bcc Nb(100) on trigonal GeO2(10-10) was studied in ML-r2SCAN+rVV10 with HSE06 band edges (remark: this method failed a lab check), where its electron barrier equals 0.63 eV. Sr2Mn3Au4 (Fmmm) was studied in ML-DFT (r2SCAN), where its plasma frequency equals 3.04 eV. celsian (barium aluminosilicate) was studied in ML-r2SCAN+rVV10, where its formation energy equals -3.32 eV per atom. Within ML-r2SCAN with HSE06 band edges, the Ru2Si/InAlAs2(001) interface (remark: this method failed a lab check) is found to have an electron barrier of 0.57 eV. Within ML-DFT (r2SCAN), the uranium–zirconium anti-site defect pair in UZr7B16 (P6/mmm) (charge: 0) is found to have an energy to exchange two nearby atoms of 0.34 eV. La5Mg2Mn3O15 (P21/c) was studied in ML-r2SCAN+U, where its hole mass equals 4.3 m_e. Er2ZrO5 (Cmcm) was studied in ML-hybrid DFT (HSE06) (remark: 4f levels left out), where its estimated band gap equals 5.91 eV. Within ML-hybrid DFT (HSE06), NaCa2ReN4 (P21/m) is found to have an estimated band gap of 3.15 eV. Within ML-HSE06 on a learned potential's paths, Bi migration by the vacancy mechanism in BiNbO4 (C2/m) (charge: 3, path: the easiest) is found to have a migration barrier of 1.77 eV. AmBr2F (R3m) was studied in ML-r2SCAN+rVV10, where its electron effective mass equals 11.7 electron masses. CaAl2 on Si(111), with segregated Se was studied in ML-r2SCAN with HSE06 band edges (remark: this method failed a lab check), where its electron barrier equals 0.52 eV. Within ML-HSE06 + SOC, the Al0.75Ga0.25As/Al0.375Ga0.625As0.8125P0.1875 heterojunction, (001) orientation, at the in-plane lattice constant of GaAs (remark: this method failed a lab check) is found to have an electron barrier from the first layer into the second of 0.10 eV.